Rough figures, taken from calculations and perturbed at random

approximate hybrid DFT (HSE06) run on α-quartz SiO₂ (P3₂21), potassium-carbon pair (Kᵢ–C_O) (remark: C_O–K_i(+3) may not be converged; C_O–K_i(+2) may not be converged; the host may rearrange around C_O–K_i(+3)) finished: charge-state transition level (+3/+2) referenced to the VBM = 1.14 eV
approximate hybrid DFT (HSE06) run on monoclinic ZrO₂ (P2₁/c), yttrium-magnesium pair (Y_Zr–Mg_Zr) (remark: the host may rearrange around Mg_Zr–Y_Zr(+2); the host may rearrange around Mg_Zr–Y_Zr(+1)) finished: charge-state transition level (+2/+1) referenced to the VBM = 0.64 eV
approximate hybrid DFT (HSE06) run on alpha-SnO (P4/nmm), potassium-gallium pair (K_Sn–Ga_Sn) finished: binding energy (neutral pair from neutral constituents, positive = bound) = 0.51 eV
approximate hybrid DFT (HSE06) run on monoclinic HfO₂ (P2₁/c), oxygen-hydrogen pair (Oᵢ–Hᵢ) finished: charge-state transition level (+1/-1) referenced to the VBM = 1.69 eV
approximate hybrid DFT (HSE06) run on zircon-type HfSiO₄, Alᵢ migration, 1+ charge state finished: migration energy (E_m) for three-dimensional transport = 1.88 eV
approximate hybrid DFT (HSE06) run on monoclinic Ga₂O₃, titanium-carbon pair (Ti_Ga–C_O) finished: charge-state transition level (+3/+1) under the CBM = 2.11 eV
approximate hybrid DFT (HSE06) run on 4H-SiC (P63mc), Ga on Si's site next to Ga on Si's site finished: binding energy (Ga_Si⁻¹ + Ga_Si⁻¹ → (Ga_Si–Ga_Si)⁻², positive = bound) = -0.38 eV
approximate hybrid DFT (HSE06) run on cubic diamond (C), phosphorus-aluminum pair (P_C–Al_C) finished: charge-state transition level (+2/+1) referenced to the VBM = 0.19 eV
approximate DFT (r2SCAN) run on GaAs (F-43m), K migration by the interstitial mechanism, zinc-blende, charge +1 finished: migration energy (E_m) for three-dimensional transport = 1.15 eV
approximate hybrid DFT (HSE06) run on wurtzite ZnO (P6₃mc), vacancy-sulfur pair (v_O–S_O) finished: binding energy (neutral pair from neutral constituents, positive = bound) = 0.22 eV
approximate DFT (r2SCAN) run on InP (F-43m), Al migration by the interstitial mechanism, zinc-blende, charge +1 finished: migration energy (E_m) for three-dimensional transport = 1.06 eV
approximate hybrid DFT (HSE06) run on β-Si₃N₄, oxygen-carbon pair (Oᵢ–C_Si) (remark: C_Si–O_i can rearrange into a lower defect; the host may rearrange around O_i(-2)) finished: binding energy (C_Si⁰ + Oᵢ⁻² → (C_Si–Oᵢ)⁻², positive = bound) = 1.53 eV
approximate hybrid DFT (HSE06) run on HfZrO4 (Pc), Mg on Hf's site, an ordered alloy finished: charge-state transition level (-1/-2) referenced to the VBM = 1.02 eV
approximate hybrid DFT (HSE06) run on rhombohedral LaAlO3 (R-3c), vacancy of O next to a vacancy of O finished: charge-state transition level (+4/+2) referenced to the VBM = 3.42 eV
approximate hybrid DFT (HSE06) run on C-type Y₂O₃, vacancy-hafnium pair (v_O–Hf_Y) finished: charge-state transition level (+3/+2) under the CBM = 2.78 eV
approximate hybrid DFT (HSE06) run on hexagonal GaN, carbon-carbon pair (C_Ga–C_Ga) finished: charge-state transition level (-1/-2) referenced to the VBM = 3.07 eV
approximate DFT (r2SCAN) run on zincblende GaSb, v_Ga-mediated Zr_Ga diffusion, 2- charge state finished: migration energy along at least the [1 2 1̄] direction = 1.34 eV
approximate hybrid DFT (HSE06) run on hexagonal BN, vacancy-carbon pair (v_N–C_N) (remark: C_N–v_N(+2) has rearranged away from the named sites) finished: binding energy (C_N⁺¹ + v_N⁺¹ → (C_N–v_N)⁺², positive = bound) = 0.7 eV
approximate hybrid DFT (HSE06) run on rutile GeO₂, hydrogen-hydrogen pair (Hᵢ–Hᵢ) finished: binding energy (Hᵢ⁺¹ + Hᵢ⁺¹ → (Hᵢ–Hᵢ)⁺², positive = bound) = -0.2 eV
approximate hybrid DFT (HSE06) run on α-Al2O3 (R-3c), Y on Al's site next to a vacancy of Al (remark: Y_Al–v_Al(+2) can rearrange into a lower defect; the host may rearrange around Y_Al–v_Al(+2); Y_Al–v_Al(+1) can rearrange into a lower defect; the host may rearrange around Y_Al–v_Al(+1); Y_Al–v_Al can rearrange into a lower defect) finished: charge-state transition level (+2/+1) referenced to the VBM = 1.04 eV
approximate hybrid DFT (HSE06) run on hexagonal La2O3 (P-3m1), Al on La's site next to interstitial O finished: charge-state transition level (+1/0) under the CBM = 4.01 eV
approximate hybrid DFT (HSE06) run on cuprite (Cu₂O), vacancy-chlorine pair (v_O–Cl_O) finished: binding energy (Cl_O⁺¹ + v_O⁰ → (Cl_O–v_O)⁺¹, positive = bound) = 0.48 eV
approximate DFT (r2SCAN) run on AlN (P63mc), La migration by the interstitial mechanism, wurtzite, charge +3 (remark: In r2SCAN a form with the displaced host atom further from the guest, or the host further rearranged, lies up to 1.0 eV below the lowest compact form) finished: E_m in the (0 0 1) plane = 1.03 eV
approximate DFT (r2SCAN) run on hcp Ru, v_Ru-mediated Pt_Ru diffusion finished: E_m in the (0 0 1) plane = 2.58 eV